crystal  symmetry  method  result
monoclinic RhInCl6  C2, #5  ML-r²SCAN+rVV10  atomic volume 24.1 Å³/atom
YTa2Ge  Pnma  ML-r²SCAN  position of the reflectivity dip 479 nm
Ba2NiZnN  P2/m  ML-r²SCAN  average phonon frequency 166 cm-1
rhombohedral NBS3  R-3c, #167  ML-GW (G0W0@r²SCAN)  predicted smallest valence-to-conduction band separation at the same k-point 3.40 eV